compound; space group; case; theory; remark; result
quartz-type SiO2 (0001) with a Re (0001) overlayer; -; -; ML-r2SCAN+rVV10; this method failed a lab check; W_sep 0.33 J/m2
CsNaGeO3; Cmcm; -; ML-r2SCAN; -; ε(0) 7.9
Ga3 Sr2 Zn1; Fmmm; -; ML-r2SCAN; -; formation energy -0.50 eV atom⁻¹
Cd3 Mg1 S4; P-43m; Ag(i) center, in the growth that favours it most; ML-r2SCAN+rVV10 with HSE06 band edges; further charges may be stable; energy of defect formation with the Fermi level at the gap centre 0.91 eV
Co3 S1 Se2 (110) surface; Cmc21; -; ML-r2SCAN+rVV10; -; ionization potential 5.49 eV
hexagonal La (0001) on a CaGa4O7 (100) substrate; -; -; ML-r2SCAN+rVV10 with HSE06 band edges; this method failed a lab check; Schottky barrier to the conduction band 0.16 eV
InxGa1−xAs (x = 0.625)/GaAs1−xSbx (x = 0.6875) interface, (001) orientation, at the in-plane lattice constant of InP; -; -; ML-HSE06 with spin–orbit coupling; this method failed a lab check; valence band offset of the first layer with respect to the second layer -0.53 eV
In0.375Al0.4375Ga0.1875As/AlxGa1−xAs (x = 0.6875) interface, (001) orientation, at the in-plane lattice constant of GaAs; -; -; ML-HSE06 with spin–orbit coupling; this method failed a lab check; conduction band offset of the second layer with respect to the first layer 0.19 eV
Pb1 Te4 Y2; P2/m; -; ML-r2SCAN+rVV10; -; predicted band-gap energy 1.35 eV
BP (110) with a Pd (111) overlayer; -; -; ML-r2SCAN+rVV10 with HSE06 band edges; -; Schottky barrier to the conduction band 1.44 eV
Na3 O5 Os1; P3121; -; ML-HSE06; -; electronic dielectric constant 3.28
Al1 Ba2 Ni1 O5 (110) surface; Ima2; -; ML-r2SCAN; -; surface energy 0.93 J/m2
sodium bismuthate; C2/m; V(Na)^× center, Na-rich; ML-r2SCAN; -; energy of formation 5.18 eV
Sr-terminated SrHfO3 (010) with a Ga (010) overlayer; -; -; ML-r2SCAN+rVV10; this method failed a lab check; W_sep 0.97 J/m2
HfGa3 on top of InAlP2 (110); -; -; ML-r2SCAN; -; interfacial energy per unit area (γ_int) 0.86 J/m2
Cu3 Ga3 Nb2 P4 S18; P-4; -; ML-r2SCAN+rVV10; -; shear modulus of elasticity 19.1 GPa
Si0.67Sr0.19Sc0.07Zr0.07O1.43N0.23 glass; -; -; ML-r2SCAN; a learned potential made the glass; formation energy E_f -2.81 eV atom⁻¹
glassy Ta52Mg48 (at.%); -; -; ML-r2SCAN; a learned potential made the glass; ρ 8.80 g/cm^3
Mo6 Sr1 Te6; C2/m; -; ML-r2SCAN; -; incompressibility 37.5 GPa
In0.4375Al0.5Ga0.0625P/AlxGa1−xSb (x = 0.3125) interface, (001) orientation, at the in-plane lattice constant of In0.0625Al0.9375Sb; -; -; ML-HSE06 with spin–orbit coupling; this method failed a lab check; conduction band offset of the second layer with respect to the first layer 0.56 eV
Bi1 Li2 Se4 Y1; P2/m; -; ML-r2SCAN+rVV10; -; CBM effective mass 0.39 mₑ
Br1 Cs2 H1 O1; P21/m; -; ML-r2SCAN+rVV10; -; formation energy -1.70 eV atom⁻¹
As1 Lu1 O6 Sn1; Pc; -; ML-HSE06; -; electronic dielectric constant 3.87
amorphous Si70Pd30 oxynitride with 38% N; -; -; ML-r2SCAN+rVV10; a learned potential made the glass; E 112 GPa